Estimates from a network trained on simulations for real and hypothetical materials.

crystal, symmetry, theory, remark, minimum lattice thermal conductivity [W/(m K)]
monoclinic BaAuO₂, "C2/m, monoclinic", ML-r2SCAN meta-GGA, -, 0.574
monoclinic La₂CuAu₂, "C2/m, monoclinic", ML-r2SCAN meta-GGA, "probably metallic, and in good metals electrons carry most of the heat", 0.354
triclinic C₂H₅NaN₃O₃PS₂, "P1̄, triclinic", ML-r2SCAN+rVV10, -, 0.91
orthorhombic Sc₃Ba₂Ga₂, "Immm, orthorhombic", ML-r2SCAN meta-GGA, "probably metallic, and in good metals electrons carry most of the heat", 0.455
monoclinic SrVHTeO₆, "Pc, monoclinic", ML-r2SCAN meta-GGA, -, 0.91
tetragonal Ca₄NiAu, "P4/mmm, tetragonal", ML-r2SCAN meta-GGA, "probably metallic, and in good metals electrons carry most of the heat", 0.444
tetragonal LaCo₄Be₈, "I4/mmm, tetragonal", ML-r2SCAN meta-GGA, "probably metallic, and in good metals electrons carry most of the heat", 1.55
tetragonal SrY₁₂, "I4/mmm, tetragonal", ML-r2SCAN meta-GGA, "probably metallic, and in good metals electrons carry most of the heat", 0.437
CaY2ZrN4, P2/m, ML-r2SCAN+rVV10, -, 1.71
hexagonal La₄Sc₂InAsS₄, "P6̄m2, hexagonal", ML-r2SCAN meta-GGA, "probably metallic, and in good metals electrons carry most of the heat", 0.675
hexagonal CaFe₂Ge, "P6₃/mmc, hexagonal", ML-r2SCAN meta-GGA, "probably metallic, and in good metals electrons carry most of the heat", 0.85
monoclinic CaBi₂SmO₈, "P2/m, monoclinic", ML-r2SCAN meta-GGA, -, 0.98